Machine-learning estimates, not calculations

monoclinic hafnium(IV) oxide (space group P2₁/c, no. 14), As_O–Nb_Hf
functional: surrogate HSE06 hybrid DFT
remark: shallow levels aren't counted
transition level above valence band (+2/0): 2.09 eV

4H-SiC (space group P63mc), Ba on C's site next to interstitial N
functional: ML-estimated HSE06 hybrid DFT
remark: shallow levels aren't counted
transition level below conduction band (+1/0): 1.61 eV